Output of a DFT surrogate

formula	space group	system	functional	remark	result
2L-CoTaTe4	-	-	ML-r2SCAN+rVV10	this method failed a lab check	work of separation 0.358 J/m²
NaLi3F4	No. 221	-	ML-DFT-r2SCAN	-	static dielectric constant 8.5
amorphous Ti66P19B15 oxide	-	-	ML-r2SCAN with HSE06's shift	a learned potential made the glass; this method failed a lab check	predicted Tauc gap 4.15 eV
Be3P4(011)	No. 20	from the bulk band edges	ML-DFT-r2SCAN	-	ionization potential 5.45 eV
largely disordered IrZn gate on HfO2	-	-	ML-DFT-r2SCAN	a learned potential made the glass	unrelaxed work of separation 1.83 J/m²
Se5H9NO2PbS	No. 4	-	ML-r2SCAN+rVV10	without LO-TO splitting	highest zone-center phonon 3644 cm-1
Zn2SiO4	Fd-3m	Si on Zn's site	ML-r2SCAN with HSE06 band edges	further charges may be stable	transition level above valence band (0/-1) 4.93 eV
Pd3Mo2Al18	No. 17	-	ML-DFT-r2SCAN	-	mean linear thermal expansion at 300 K 10.6 ppm/K